Estimates, from a fitted model

Table. ML-estimated bulk modulus [GPa].
RbIn(GeO3)2: 78
SZnO2: 47
Ba2Mg3Ge4: 46
PbFC0.04I0.96: 27
KGa(SO4)2: 33
Nb2O9Pb3Zn: 110
BeCr0.9Fe1.1O4: 190
Ag0.6Co0.4: 120